Estimates, from a fitted model

Columns: ML-estimated melting point [kelvin]; ML-estimated highest phonon frequency ω_max [cm-1]; ML-estimated enthalpy of formation from the elements [eV/atom]; ML-estimated bulk modulus [gigapascals]
LaAg2Cl5 = 772 230 -1.7 33.9
YbGe36Rh5 = 886 280 -0.16 93
MgAs2 = 1026 310 -0.41 41.1
GeNi2 = 1310 290 -0.31 178
Yb5Si3 = 1594 290 -0.71 58
Ni3Li = 1313 380 -0.08 135
MnGeO = 1246 470 -1.2 88
Cd3Sm7 = 1164 130 -0.25 45.0
BeClF3 = 325 930 -2.1 12.8
CeAg8O6 = 1176 530 -0.8 89